Surrogate-model predictions

Task: estimate the estimated r2SCAN+rVV10 result for P4/mmm CoPt(001) on P63/mmc PdTe(10-10).
Answer: work of separation 2.43 J/m²

Task: estimate the estimated r2SCAN+rVV10 result for GaAs(111)A [F-43m] on a CaIn2P2(0001) [P63/mmc] substrate.
Answer: work of separation 1.32 J/m²

Q: What does estimated r2SCAN+rVV10 give for Pnnm CuSe2(010) on Pa-3 PdAs2(100)?
A: The work of separation is 0.76 J/m².

Q: What does estimated r2SCAN+rVV10 give for Co(0001) [P63/mmc] on a BiI3(0001) [R-3] substrate (remark: this method failed a lab check: work of separation)?
A: The work of separation is 0.86 J/m².

Task: estimate the estimated r2SCAN+rVV10 result for Fm-3m Co2MnGa(110) on P63/mmc TaS2(0001).
Answer: work of separation 1.7 J/m²

Task: estimate the estimated r2SCAN+rVV10 result for Pm-3m MgPd(111) on Cmcm YGe(001).
Answer: work of separation 2.57 J/m²

Task: estimate the estimated r2SCAN+rVV10 result for Mg(0001) [P63/mmc] on a LiI(111) [Fm-3m] substrate (remark: this method failed a lab check: work of separation).
Answer: work of separation 0.24 J/m²

Task: estimate the estimated r2SCAN+rVV10 result for NbB2(10-11) [P6/mmm] on a PrOCl(001) [P4/nmm] substrate (remark: this method failed a lab check: work of separation).
Answer: work of separation 0.45 J/m²

Task: estimate the estimated r2SCAN+rVV10 result for Zr3AlN(001) [Cmcm] on a Be(0001) [P63/mmc] substrate.
Answer: work of separation 3.1 J/m²

Q: What does estimated r2SCAN+rVV10 give for Pd2Si(0001) [P-62m] on a LaMg(111) [Pm-3m] substrate?
A: The work of separation is 2.89 J/m².

Task: estimate the estimated r2SCAN+rVV10 result for Cu3Ge(001) [Pmmn] on an AgCd2GaS4(010) [Pmn21] substrate (remark: this method failed a lab check: work of separation).
Answer: work of separation 1.04 J/m²

Task: estimate the estimated r2SCAN+rVV10 result for Nb4N5(100) [I4/m] on a SrAu2O4(112) [I41/a] substrate (remark: this method failed a lab check: work of separation).
Answer: work of separation 4.35 J/m²

Q: What does estimated r2SCAN+rVV10 give for Co2MnGa(110) [Fm-3m] on a Pt(111) [Fm-3m] substrate?
A: The work of separation is 4.71 J/m².

Q: What does estimated r2SCAN+rVV10 give for Cu2O(110) [Pn-3m] on a TiS3(001) [P21/m] substrate?
A: The work of separation is 0.93 J/m².

Q: What does estimated r2SCAN+rVV10 give for P4/mbm Nb3Si2(100) on I4/mmm Sr4As2O(001) (remark: this method failed a lab check: work of separation)?
A: The work of separation is 1.82 J/m².

Task: estimate the estimated r2SCAN+rVV10 result for Mg2Sn(111) [Fm-3m] on a FeF2(101) [P42/mnm] substrate.
Answer: work of separation 0.98 J/m²

Task: estimate the estimated r2SCAN+rVV10 result for TmAu(110) [Pm-3m] on a CuBSe2(101) [I-42d] substrate (remark: this method failed a lab check: work of separation).
Answer: work of separation 1.88 J/m²

Task: estimate the estimated r2SCAN+rVV10 result for CaTiO3(100) [Pnma] on a GeTe(11-20) [R3m] substrate.
Answer: work of separation 0.51 J/m²

Q: What does estimated r2SCAN+rVV10 give for TaMoN(001) [P4/nmm] on a TcP3(100) [Pnma] substrate (remark: this method failed a lab check: work of separation)?
A: The work of separation is 1.74 J/m².

Q: What does estimated r2SCAN+rVV10 give for ScAl3(110) [Pm-3m] on a CaCrO4(101) [I41/amd] substrate (remark: this method failed a lab check: work of separation)?
A: The work of separation is 2.14 J/m².

Task: estimate the estimated r2SCAN+rVV10 result for Pb(001) on KBr(110) (rock salt structure) (remark: this method failed a lab check: a work of adhesion's change between two substrates).
Answer: work of separation 0.29 J/m²

Q: What does estimated r2SCAN+rVV10 give for ThN(111) [Fm-3m] on an YbIn(111) [Pm-3m] substrate?
A: The work of separation is 2.01 J/m².

Q: What does estimated r2SCAN+rVV10 give for TiSi2(001) [Fddd] on a BeTe(100) [F-43m] substrate (remark: this method failed a lab check: work of separation)?
A: The work of separation is 1.61 J/m².

Q: What does estimated r2SCAN+rVV10 give for Lu(10-10) [P63/mmc] on a MgB4(100) [Pnma] substrate (remark: this method failed a lab check: work of separation)?
A: The work of separation is 2.76 J/m².

Q: What does estimated r2SCAN+rVV10 give for TiSi2(001) [Cmcm] on a ScNbO4(11-1) [P2/c] substrate (remark: this method failed a lab check: work of separation)?
A: The work of separation is 1.17 J/m².

Task: estimate the estimated r2SCAN+rVV10 result for Tl(0001)/polar orthorhombic hafnia-structured HfO2(110) (remark: this method failed a lab check: a work of adhesion's change between two substrates).
Answer: work of separation 0.77 J/m²

Q: What does estimated r2SCAN+rVV10 give for YGe3(010) [Cmcm] on an Y2C3(110) [I-43d] substrate?
A: The work of separation is 2.28 J/m².

Task: estimate the estimated r2SCAN+rVV10 result for P63/mmc AgCoO2(0001) on Fm-3m KI(110).
Answer: work of separation 0.78 J/m²

Q: What does estimated r2SCAN+rVV10 give for Na(110) [Im-3m] on a SiO2(01-11) [P3221] substrate (remark: this method failed a lab check: work of separation)?
A: The work of separation is 2.07 J/m².

Q: What does estimated r2SCAN+rVV10 give for Ti2AlC(0001) [P63/mmc] on a W(100) [Im-3m] substrate?
A: The work of separation is 4.76 J/m².

Q: What does estimated r2SCAN+rVV10 give for DyH2(111) [Fm-3m] on a Sc3InN(111) [Pm-3m] substrate?
A: The work of separation is 2.11 J/m².

Task: estimate the estimated r2SCAN+rVV10 result for Ra(100) [Im-3m] on a NbSb2(20-1) [C2/m] substrate.
Answer: work of separation 1.33 J/m²